Surrogate-model predictions

V2MoO8(010) with a cubic CdS(111)A overlayer by surrogate r²SCAN+rVV10 → work of separation 0.54 J/m²
Ca4Bi2O(001) with a TiSi2(111) (Fddd) overlayer by surrogate r²SCAN+rVV10 (remark: this method failed a lab check: work of separation) → work of separation 1.04 J/m²
NbBO4(110) with a CaGa4O7(100) overlayer by surrogate r²SCAN+rVV10 → work of separation 1.46 J/m²
Im-3m Ir3Ge7(100) on Pm-3m VRh3(100) by surrogate r²SCAN+rVV10 → work of separation 3.86 J/m²